Surrogate-model predictions

According to surrogate HSE06, Sn on Al's site next to interstitial Li in alpha-Al2O3 (R-3c) has a binding energy when E_F lies at the valence band's top of -0.36 eV.